Rough figures, taken from calculations and perturbed at random.

The approximate hybrid DFT (HSE06) number for the binding energy (positive if they attract) (Fermi level at the valence band's top) of Li on Ga's site next to Sc on Ga's site in wurtzite GaN (P63mc) is about 0.4 eV.
The approximate DFT (r2SCAN) functional places the segregation energy (from the interior of Si) for Cu as an interstitial at the interface of Ge on Si(111) (1.95×10¹⁴ per cm²) (remark: another sort of site lies lower) at 0.04 eV.
Property: upper bound on the migration barrier (within the (0 1 0) plane); system: Ag interstitial migration in ordered Hf<sub>0.5</sub>Zr<sub>0.5</sub>O<sub>2</sub> (Pc, ordered ferroelectric, doubly positive, unpaired electrons: 1); approximate DFT (r2SCAN) value: about 1.71 eV.
For interfacial B occupying Ga or In lattice sites in the In<sub>0.5</sub>Ga<sub>0.5</sub>As/InP(001) heterostructure (1.43 x 10^14 cm^-2), approximate hybrid DFT (HSE06) gives the segregation energy (from the interior of In0.5Ga0.5As) as about -0.2 eV.
What does approximate HSE06+SOC give for the segregation energy from the bulk of substitutional S at the Ge site with 5 Ti and 1 Ge neighbours (site 15) on the amorphous side of the a-Ti<sub>0.50</sub>(Si,Ge)0.50/Si<sub>0.5</sub>Ge<sub>0.5</sub> interface (wide sample 7)? -3.5 eV.
Note that the approximate r²SCAN+rVV10 with HSE06 band edges electron barrier from the lower sheet into the upper for SiH on GaSe is 1.1 eV.
In approximate DFT (r2SCAN), the segregation energy at the deepest site associated with the W impurity in Ti at T = 650 K is about -0.6 eV.
Estimated unrelaxed work of separation for 1L-antimonene in contact with Fe (110) (approximate r²SCAN+rVV10): 2.11 J/m².
The approximate hybrid DFT (HSE06) number for the energy relative to the main interface site (in place of Ge, in the third atomic layer of Si0.75Ge0.25) of substitutional Bi on Ge or Si sites at the Si/Si<sub>0.75</sub>Ge<sub>0.25</sub>(001) heterointerface (1.66 x 10^14 cm^-2) (remark: the alloy is an ordered stand-in) is about -0.02 eV.
We report the approximate hybrid DFT (HSE06) segregation energy (from the interior of GaAs) for Sb_As at the Al<sub>0.5</sub>Ga<sub>0.5</sub>As/GaAs(001) interface (1.56 x 10^14 cm^-2) as 0.0 eV.
The approximate r²SCAN+rVV10 with HSE06 band edges data give the valence offset (film less substrate) for the R-3m Bi<sub>2</sub>Se<sub>3</sub> (0001)/R-3m MgB<sub>9</sub>N (10-11) heterointerface as 0.2 eV.
Within approximate DFT (r2SCAN), the segregation energy (from the interior of Ge) for the Si<sub>0.5</sub>Ge<sub>0.5</sub>/Ge(001) heterojunction with an interfacial Ge or Si atom replaced by Sb (1.55 x 10^14 cm^-2) (remark: the alloy is an ordered stand-in) comes to -0.2 eV.
[approximate DFT (r2SCAN)] The free energy of segregation to grain boundaries for potassium in hexagonal close-packed cobalt at 800 K is -1.5 eV.
Modelling Cr interstitial migration in Ga<sub>2</sub>O<sub>3</sub> (C2/m, β-phase, triply positive, unpaired electrons: 3) (remark: In r2SCAN a form with the displaced host atom further from the guest, or the host further rearranged, lies up to 0.3 eV below the lowest compact form; By the program's test, r2SCAN's top is a crossing of two electronic states, and not a smooth saddle) with approximate DFT (r2SCAN), one finds that the migration barrier (along [0 0 1]) is about 0.87 eV.
Density functional theory with approximate r²SCAN (VASP, relaxed) puts the segregation energy from the bulk for the boron dopant replacing silicon at site 1 of atomic plane 1 (coordinated by 4 Si) at the interface between silicon and amorphous Ni<sub>0.50</sub>Si<sub>0.50</sub>, sample 3 at -0.16 eV.
